{"formula": "Au3Ga on amorphous Al2O3", "xc": "ML-r2SCAN", "remark": "a learned potential made the glass; this method failed a lab check", "effective work function [eV]": 4.42}